BaCu3Zr4O12 in Im-3, No. 204 / ML-HSE06, on the structure from r2SCAN+U / electronic contribution to the relative permittivity at the HSE06 level 4.72
CaMo3O10 in P21/c / ML-HSE06, on the structure from r2SCANh / electronic contribution to the relative permittivity at the HSE06 level 4.09
ordered Zn0.375Cd0.25Hg0.375S in P1, No. 1 / ML-HSE06 hybrid DFT / clamped-ion dielectric permittivity ε(∞) 5.94
Rb3Al3OSe4S in P21/c, No. 14 / ML-r2SCAN meta-GGA / electronic part of the relative permittivity at the r²SCAN level 3.48
Sc4ZnIn4Sn3Te12 in P21/m, No. 11 / ML-r2SCAN meta-GGA / electronic part of the relative permittivity at the r²SCAN level 16.0
OsSbSe in P213 / ML-r2SCAN meta-GGA / clamped-ion dielectric permittivity ε(∞) 16.9
yttrium oxyfluoride in R-3m, No. 166 / ML-HSE06 hybrid DFT / clamped-ion dielectric permittivity ε(∞) 3.09
Li6FeF8 in I4/mmm, No. 139 / ML-HSE06 hybrid DFT / clamped-ion dielectric permittivity ε(∞) 2.08
Ca4Te3S in P-4m2 / ML-r2SCAN meta-GGA / electronic part of the relative permittivity at the r²SCAN level 3.98
RbMgPO4·6H2O in Pmn21 / ML-HSE06 hybrid DFT / clamped-ion dielectric permittivity ε(∞) 2.20
Rb3GeF7 in P4/mbm, No. 127 / ML-r2SCAN meta-GGA / electronic part of the relative permittivity at the r²SCAN level 2.06
Ca2Zn2(GeN2)N2 in R-3m, No. 166 / ML-HSE06 hybrid DFT / clamped-ion dielectric permittivity ε(∞) 5.72
Mg3Te2Se in Cc, No. 9 / ML-r2SCANh / clamped-ion dielectric permittivity ε(∞) 4.69
ordered Ca0.5Sr0.5V2N4 in P-31m, No. 162 / ML-r2SCAN meta-GGA / clamped-ion dielectric permittivity ε(∞) 7.76
Cs3TaCl8 in P63mc, No. 186 / ML-HSE06 hybrid DFT / clamped-ion dielectric permittivity ε(∞) 2.88
cesium hexafluoroantimonate in P42/mcm, No. 132 / ML-HSE06 hybrid DFT / clamped-ion dielectric permittivity ε(∞) 1.91